Estimates, from a fitted model

Columns: ML-estimated second-order elastic constant C12 [GPa]; ML-estimated bulk modulus B [GPa]; ML-estimated Debye temperature [K]; ML-estimated highest phonon frequency ω_max [cm⁻¹]; ML-estimated tensile modulus [GPa]
Hf6CoN9 is 160, 230, 436, 760, 290
Ni0.92Cu0.08F2 is 100, 110, 445, 550, 110
Zn0.74Fe0.162Mn0.018Mg0.08Al1.99O4 (Fd-3m) is 170, 210, 755, 800, 270
S₀.₉₆Au₀.₀₄ is 8, 11, 178, 550, 16
Al₄P₂Ti₃O₁₇ is 100, 120, 610, 1200, 150
Al₂Se₆Mo is 14, 22, 187, 440, 32
GeC is 110, 200, 741, 770, 370
Mo₃Sb₆.₆Te₀.₄ is 74, 110, 285, 260, 150